a-SnO2-Ga2O3-In2O3-ZnO (14.3 mol% Ga2O3, 9.9 mol% In2O3 and 9.9 mol% ZnO, balance SnO2) was studied in ML-r²SCAN+rVV10 (remark: a learned potential made the glass), where its mass per unit volume equals 6.4 g cm⁻³.
amorphous Co69Zr23C8 was studied in ML-DFT (r2SCAN) (remark: a learned potential made the glass), where its mass per unit volume equals 8.0 g cm⁻³.
Ir3Pd10W87 amorphous alloy was studied in ML-DFT (r2SCAN) (remark: a learned potential made the glass), where its mass per unit volume equals 16.6 g cm⁻³.
a-La0.78Al0.15Mg0.07OxNy (N/(N+O) = 0.51) was studied in ML-r²SCAN+rVV10 (remark: a learned potential made the glass), where its mass per unit volume equals 5.8 g cm⁻³.
Within ML-r²SCAN+rVV10, a-Zr0.49Ge0.22Hf0.2Ti0.09O2 (remark: a learned potential made the glass) is found to have a mass per unit volume of 5.9 g cm⁻³.
a-Al33As27In13S27 was studied in ML-r²SCAN+rVV10 (remark: a learned potential made the glass), where its mass per unit volume equals 3.9 g cm⁻³.
amorphous Si85La11Ta4 oxynitride with 19% N was studied in ML-r²SCAN+rVV10 (remark: a learned potential made the glass), where its mass per unit volume equals 3.2 g cm⁻³.
a-S26Si8Te66 was studied in ML-r²SCAN+rVV10 (remark: a learned potential made the glass), where its mass per unit volume equals 4.7 g cm⁻³.
Within ML-r²SCAN+rVV10, a-Si0.8Al0.2OxNy (N/(N+O) = 0.09) (remark: a learned potential made the glass) is found to have a mass per unit volume of 2.4 g cm⁻³.
a-Zn0.42Sn0.4In0.18O1.49 was studied in ML-r²SCAN+rVV10 (remark: a learned potential made the glass), where its mass per unit volume equals 6.4 g cm⁻³.
Within ML-r²SCAN+rVV10, amorphous Si58Co27Sr8Sc7 oxynitride with 23% N (remark: a learned potential made the glass) is found to have a mass per unit volume of 3.4 g cm⁻³.
Within ML-r²SCAN+rVV10, a-ZnO-WO3-In2O3 (26.7 mol% WO3 and 11.1 mol% In2O3, balance ZnO) (remark: a learned potential made the glass) is found to have a mass per unit volume of 6.3 g cm⁻³.
Within ML-r²SCAN+rVV10, amorphous Si67Li13Ca11La9 oxide (remark: a learned potential made the glass) is found to have a mass per unit volume of 2.9 g cm⁻³.
a-B2O3-TeO2-K2O (41.3 mol% TeO2 and 4 mol% K2O, balance B2O3) was studied in ML-r²SCAN+rVV10 (remark: a learned potential made the glass), where its mass per unit volume equals 3.3 g cm⁻³.
Within ML-r²SCAN+rVV10, amorphous Ga25Te43Se32 (remark: a learned potential made the glass) is found to have a mass per unit volume of 5.1 g cm⁻³.
Within ML-r²SCAN+rVV10, a-In2O3-SnO2-SiO2 (32.5 mol% In2O3 and 13.2 mol% SiO2, balance SnO2) (remark: a learned potential made the glass) is found to have a mass per unit volume of 6.3 g cm⁻³.
amorphous Hf60B28Si12 oxide was studied in ML-r²SCAN+rVV10 (remark: a learned potential made the glass), where its mass per unit volume equals 6.8 g cm⁻³.
amorphous Sb43Ga22Te35 was studied in ML-r²SCAN+rVV10 (remark: a learned potential made the glass), where its mass per unit volume equals 5.8 g cm⁻³.
Within ML-r²SCAN+rVV10, a-Ta2O5-TiO2-HfO2 (43.2 mol% TiO2 and 12.9 mol% HfO2, balance Ta2O5) (remark: a learned potential made the glass) is found to have a mass per unit volume of 6.9 g cm⁻³.
Within ML-r²SCAN+rVV10, amorphous S60Zn40 oxide (remark: a learned potential made the glass) is found to have a mass per unit volume of 3.5 g cm⁻³.
a-ZnO-Bi2O3-GeO2-Al2O3 (18.7 mol% GeO2, 11.7 mol% Bi2O3 and 5.3 mol% Al2O3, balance ZnO) was studied in ML-r²SCAN+rVV10 (remark: a learned potential made the glass), where its mass per unit volume equals 6.0 g cm⁻³.
a-In25Te23Zn52 was studied in ML-r²SCAN+rVV10 (remark: a learned potential made the glass), where its mass per unit volume equals 6.1 g cm⁻³.
Fe67Ta13Zr20 amorphous alloy was studied in ML-DFT (r2SCAN) (remark: a learned potential made the glass), where its mass per unit volume equals 8.9 g cm⁻³.
amorphous Fe81Ca14Mo5 was studied in ML-DFT (r2SCAN) (remark: a learned potential made the glass), where its mass per unit volume equals 6.2 g cm⁻³.
a-SnO2-ZnO-SiO2 (26 mol% ZnO and 21 mol% SiO2, balance SnO2) was studied in ML-r²SCAN+rVV10 (remark: a learned potential made the glass), where its mass per unit volume equals 5.5 g cm⁻³.
Within ML-r²SCAN+rVV10, amorphous Si69Ba31 oxynitride with 68% N (remark: a learned potential made the glass) is found to have a mass per unit volume of 3.9 g cm⁻³.
a-TiO2-P2O5 (29 mol% P2O5, balance TiO2) was studied in ML-r²SCAN+rVV10 (remark: a learned potential made the glass), where its mass per unit volume equals 3.1 g cm⁻³.
Within ML-r²SCAN+rVV10, amorphous Al44Ni26B20W10 oxide (remark: a learned potential made the glass) is found to have a mass per unit volume of 4.0 g cm⁻³.
a-Hf0.55Si0.25Zr0.2O2 was studied in ML-r²SCAN+rVV10 (remark: a learned potential made the glass), where its mass per unit volume equals 6.8 g cm⁻³.
a-Zr0.97Hf0.03O2 was studied in ML-r²SCAN+rVV10 (remark: a learned potential made the glass), where its mass per unit volume equals 5.7 g cm⁻³.
Within ML-r²SCAN+rVV10, a-TiO2-HfO2-SrO (35 mol% HfO2 and 19 mol% SrO, balance TiO2) (remark: a learned potential made the glass) is found to have a mass per unit volume of 6.0 g cm⁻³.
Within ML-r²SCAN+rVV10, amorphous Ti77Ni23 oxide (remark: a learned potential made the glass) is found to have a mass per unit volume of 4.2 g cm⁻³.